an ML model of a dielectric-dependent hybrid with spin–orbit coupling gives PbSn0.5Ti0.5O3/KTaO3 on CaTiO3(001) (remark: this method failed a lab check) a CBO (KTaO₃ − PbSn₀.₅Ti₀.₅O₃) of -0.35 eV.
an ML model of a dielectric-dependent hybrid with spin–orbit coupling gives the β-Al₁.₂₅In₀.₂₅Ga₀.₅O₃–β-AlInₓGa₁₋ₓO₃ (x = 0.25) heterointerface, coherently strained to (001)-oriented β-AlGaO₃ (remark: this method failed a lab check) a CBO (β-AlIn₀.₂₅Ga₀.₇₅O₃ − β-Al₁.₂₅In₀.₂₅Ga₀.₅O₃) of -0.13 eV.
an ML model of a dielectric-dependent hybrid with spin–orbit coupling gives the SrTiO₃–YScO₃ heterointerface, coherently strained to (001)-oriented Ba₀.₅Pb₀.₅Zr₀.₅Ge₀.₅O₃ (remark: this method failed a lab check) a CBO (YScO₃ − SrTiO₃) of 2.86 eV.
an ML model of a dielectric-dependent hybrid with spin–orbit coupling predicts that the β-(AlₓGa₁₋ₓ)₂O₃ (x = 0.25)–β-AlₓIn₁₋ₓGaO₃ (x = 0.75) heterointerface, coherently strained to (001)-oriented β-Al₁.₂₅Ga₀.₇₅O₃ (remark: this method failed a lab check) has a CBO (β-Al₀.₇₅In₀.₂₅GaO₃ − β-Al₀.₅Ga₁.₅O₃) of -0.02 eV.
an ML model of a dielectric-dependent hybrid with spin–orbit coupling gives the CaSnₓZr₁₋ₓO₃ (x = 0.75)–Ba₀.₅Pb₀.₅Sn₀.₂₅Ti₀.₇₅O₃ heterointerface, coherently strained to (001)-oriented K₀.₅Ag₀.₅Ta₀.₇₅Sb₀.₂₅O₃ (remark: this method failed a lab check) a CBO (Ba₀.₅Pb₀.₅Sn₀.₂₅Ti₀.₇₅O₃ − CaSn₀.₇₅Zr₀.₂₅O₃) of -1.51 eV.
an ML model of a dielectric-dependent hybrid with spin–orbit coupling gives the SrₓPb₁₋ₓSnO₃ (x = 0.5)–KₓNa₁₋ₓTaO₃ (x = 0.5) heterointerface, coherently strained to (001)-oriented GdScO₃ (remark: this method failed a lab check) a CBO (K₀.₅Na₀.₅TaO₃ − Sr₀.₅Pb₀.₅SnO₃) of -0.20 eV.
an ML model of a dielectric-dependent hybrid with spin–orbit coupling predicts that β-Al1.5In0.25Ga0.25O3/β-Al0.75Ga1.25O3 on β-Al0.25Ga1.75O3(−201) (remark: this method failed a lab check) has a CBO (β-Al₀.₇₅Ga₁.₂₅O₃ − β-Al₁.₅In₀.₂₅Ga₀.₂₅O₃) of -0.42 eV.
an ML model of a dielectric-dependent hybrid with spin–orbit coupling gives β-Ga2O3/β-Al0.25Ga1.75O3 on β-Al1.25Sc0.25Ga0.5O3(001) (remark: this method failed a lab check) a CBO (β-Al₀.₂₅Ga₁.₇₅O₃ − β-Ga₂O₃) of 0.23 eV.